Zn(0001)/IrO₂(100) was studied in ML-r2SCAN+rVV10 (remark: this method failed a lab check), where its work of separation equals 2.17 J m⁻².